Learned estimates of DFT results for real and hypothetical materials.

Crystal & Space group & Functional & Remark & κ$_{min}$ [W/m·K] \\
\hline
tetragonal V$_6$ZnGaGe$_4$Pt$_3$ & I4/mmm & ML-DFT (r2SCAN) & probably metallic, and in good metals electrons carry most of the heat & 0.94 \\
monoclinic B$_4$Zn$_3$Sb$_2$O$_{12}$ & C2/c & ML-DFT (r2SCAN) & - & 1.13 \\
SrAg2NiF6 & C2/m & ML-DFT (r2SCAN) & - & 0.699 \\
Ca3Ni3W2 & C2/m & ML-DFT (r2SCAN) & probably metallic, and in good metals electrons carry most of the heat & 0.650 \\
Sr6USi3Bi3Sb4 & R32 & ML-r2SCAN+rVV10 & - & 0.397 \\
Mo2Ir3Rh & Pmmm & ML-DFT (r2SCAN) & probably metallic, and in good metals electrons carry most of the heat & 1.19 \\
tetragonal ZnGa$_3$Sb$_4$ & I$\bar{4}$2m & ML-r2SCAN+rVV10 & probably metallic, and in good metals electrons carry most of the heat & 0.456 \\
tetragonal LaMg$_2$InSi & I4mm & ML-DFT (r2SCAN) & probably metallic, and in good metals electrons carry most of the heat & 0.687 \\
tetragonal La$_4$Pt$_3$Au & P4/mmm & ML-DFT (r2SCAN) & probably metallic, and in good metals electrons carry most of the heat & 0.376 \\
rhombohedral KZr$_4$Te$_8$ & R$\bar{3}$m & ML-r2SCAN+rVV10 & probably metallic, and in good metals electrons carry most of the heat & 0.318 \\
Sr3Pt4As4 & Pmmm & ML-DFT (r2SCAN) & probably metallic, and in good metals electrons carry most of the heat & 0.548 \\
Ba4HgFe3O12 & R-3m & ML-r2SCAN+U & probably metallic, and in good metals electrons carry most of the heat & 1.05 \\
monoclinic C$_{17}$Na$_{13}$FeN$_3$O$_6$ & C2 & ML-r2SCAN+rVV10 & - & 1.24 \\
Pt3AuZn2 & P4/mmm & ML-DFT (r2SCAN) & probably metallic, and in good metals electrons carry most of the heat & 0.689 \\
tetragonal HfZr$_3$As$_6$Ir$_{16}$ & P4/mmm & ML-DFT (r2SCAN) & probably metallic, and in good metals electrons carry most of the heat & 0.89 \\
Y2Zn5Ge & Cmcm & ML-DFT (r2SCAN) & probably metallic, and in good metals electrons carry most of the heat & 0.87 \\
orthorhombic Ba$_{12}$Ti$_9$W$_2$O$_{36}$ & Pbcm & ML-r2SCAN+U & - & 1.22 \\
PtAl2O4 & P31 & ML-r2SCAN+U & - & 1.67 \\
tetragonal Ca$_2$PdPt$_3$Hf$_4$ & P$\bar{4}$m2 & ML-DFT (r2SCAN) & probably metallic, and in good metals electrons carry most of the heat & 0.515 \\
TaRuSn4 & I422 & ML-DFT (r2SCAN) & probably metallic, and in good metals electrons carry most of the heat & 0.674 \\
VPt7 & Fm-3m & ML-DFT (r2SCAN) & probably metallic, and in good metals electrons carry most of the heat & 0.766 \\
tetragonal AgNi$_2$BO$_4$ & I$\bar{4}$2m & ML-DFT (r2SCAN) & - & 1.46 \\
Sm2LuGeAsCO10 & P21 & ML-DFT (r2SCAN) & - & 1.10 \\
YPtCu & Pnma & ML-DFT (r2SCAN) & probably metallic, and in good metals electrons carry most of the heat & 0.586 \\